Q: What does ML-r2SCAN+rVV10 give for Y2SiO5(001) (X2 oxyorthosilicate structure) with a Ta(110) overlayer (remark: this method failed a lab check)?
A: The interfacial work of separation is 1.51 J/m^2.

Task: estimate the ML-r2SCAN+rVV10 result for Pt(111) on Ta-ended Ta2N(0001) (ε-Fe2N structure) (remark: this method failed a lab check).
Answer: interfacial work of separation 6.21 J/m^2

Task: estimate the ML-r2SCAN+rVV10 result for YB-terminated YB2(11−21) (aluminium diboride structure) with a Pb(111) overlayer (remark: this method failed a lab check).
Answer: interfacial work of separation 1.52 J/m^2

Task: estimate the ML-r2SCAN+rVV10 result for MgWO4(010) (wolframite structure) with a Zr(0001) overlayer (remark: this method failed a lab check).
Answer: interfacial work of separation 2.07 J/m^2

Task: estimate the ML-r2SCAN+rVV10 result for LiCl(001) (rock salt structure) with a Na(110) overlayer (remark: this method failed a lab check).
Answer: interfacial work of separation 0.19 J/m^2

Task: estimate the ML-r2SCAN+rVV10 result for Nb(110) on Ni2Si(100) (Co2Si structure) (remark: this method failed a lab check).
Answer: interfacial work of separation 4.33 J/m^2

Q: What does ML-r2SCAN+rVV10 give for CeO2(111) (fluorite structure) with a RuAl(110) overlayer (remark: this method failed a lab check)?
A: The interfacial work of separation is 1.90 J/m^2.

Q: What does ML-r2SCAN+rVV10 give for MgB-terminated MgB2(10−14) (aluminium diboride structure) with an Ir(001) overlayer (remark: this method failed a lab check)?
A: The interfacial work of separation is 4.37 J/m^2.

Q: What does ML-r2SCAN+rVV10 give for Mo(110) on Ta3N5(110) (pseudobrookite structure) (remark: this method failed a lab check)?
A: The interfacial work of separation is 2.71 J/m^2.

Q: What does ML-r2SCAN+rVV10 give for CaF2(110) (fluorite structure) with a Pb(001) overlayer (remark: this method failed a lab check)?
A: The interfacial work of separation is 0.30 J/m^2.

Task: estimate the ML-r2SCAN+rVV10 result for B2O3(01−11) (trigonal boria structure) with a Pd(111) overlayer (remark: this method failed a lab check).
Answer: interfacial work of separation 0.49 J/m^2

Task: estimate the ML-r2SCAN+rVV10 result for V2C(111) (ζ-Fe2N structure) with a TiN(001) overlayer (remark: this method failed a lab check).
Answer: interfacial work of separation 2.98 J/m^2

Task: estimate the ML-r2SCAN+rVV10 result for CoSi(110) (FeSi structure) with an Al3Sc(111) overlayer (remark: this method failed a lab check).
Answer: interfacial work of separation 2.62 J/m^2

Task: estimate the ML-r2SCAN+rVV10 result for CaTiO3(001) (orthorhombic perovskite structure) with a CuZn(110) overlayer (remark: this method failed a lab check).
Answer: interfacial work of separation 0.86 J/m^2

Task: estimate the ML-r2SCAN+rVV10 result for LaScO3(001) (orthorhombic perovskite structure) with a Ce(001) overlayer (remark: this method failed a lab check).
Answer: interfacial work of separation 1.68 J/m^2

Task: estimate the ML-r2SCAN+rVV10 result for TaN-terminated Ta2N(10−11) (ε-Fe2N structure) with a Pd(111) overlayer (remark: this method failed a lab check).
Answer: interfacial work of separation 3.52 J/m^2